ML-r²SCAN predicts that CdSe(0001) with a Li overlayer has an interfacial energy γ of -4.04 J/m^2.

ML-DD-RSH-CAM gives In substituting for Dy in Dy$_2$O$_3$ (C2/m) (remark: further charges may be stable; 4f levels left out) an acceptor level (0/1−) above E$_{v}$ of 5.45 eV.

ML-r²SCAN predicts that Ga$_{2}$AsP(110) with a PdGe overlayer has an interfacial energy γ of 0.88 J/m^2.

ML-r²SCAN predicts that CrRu3As4 (Pm) has an elastic shear modulus of 84 GPa.